Machine-learning estimates, not calculations

estimated r2SCAN run on Si (Fd-3m), In atom at an interstitial site with charge 0, diamond-cubic finished: long-range migration barrier = 1.24 eV
estimated HSE06 run on zinc-blende GaAs (F-43m), O on As's site next to O on As's site (remark: shallow levels aren't counted) finished: energy of the +2/0 transition below the conduction band bottom = 0.87 eV
estimated HSE06 run on zinc-blende CdTe, one Mn atom in place of a host Cd atom as a nearest neighbour of Cl substituting for Te finished: complex binding energy for total charge 0 = 0.7 eV
ML-HSE06 run on HfZrO4 (Pc), nearest-neighbor pair of an extra, interstitial C atom and substitutional Ti on the Hf sublattice, an ordered alloy finished: defect-pair binding energy for Ti_Hf(-1) + C_i(-2) → Ti_Hf–C_i(-3) = 0.17 eV
surrogate HSE06 run on α-Al2O3, vacant oxygen site next to interstitial copper finished: binding energy (positive if they attract) (v_O(+2) + Cu_i(+2) → v_O–Cu_i(+4)) = -1.04 eV
ML-predicted HSE06 run on litharge-type SnO, gallium atom occupying a tin site paired with a sulfur atom occupying an oxygen site finished: defect-pair binding energy for Ga_Sn(+1) + S_O(0) → Ga_Sn–S_O(+1) = 0.3 eV
ML-estimated HSE06 run on diamond-cubic Ge (Fd-3m), nearest-neighbour pair of Ba substituting for Ge and N at a site normally held by Ge finished: binding energy (positive if they attract) (Ba_Ge(0) + N_Ge(-1) → Ba_Ge–N_Ge(-1)) = 2.38 eV
surrogate r2SCAN run on Ag, Sb_Ag with a neighbouring V_Ag, fcc finished: kinetic barrier to long-range diffusion = 0.59 eV
ML-estimated HSE06 run on zinc-blende SiGe (F-43m), nearest-neighbor pair of O replacing a Si atom and substitutional Ga on the Si sublattice, an ordered alloy finished: neutral binding energy = 0.9 eV
ML-HSE06 run on monoclinic HfO2 (P21/c), Cu_i defect paired with one Te atom in place of a host O atom at nearest-neighbour distance finished: pair binding energy (Te_O(+4) + Cu_i(+2) → Te_O–Cu_i(+6)) = -1.25 eV
estimated HSE06 run on hexagonal La2O3, I on O's site next to Ta on La's site (remark: shallow levels aren't counted) finished: -2/-3 level below the conduction band minimum = 0.2 eV
ML-estimated HSE06 run on cubic GaSb, chlorine on the antimony site paired with yttrium replacing a gallium atom finished: binding energy of the +2 complex = 0.59 eV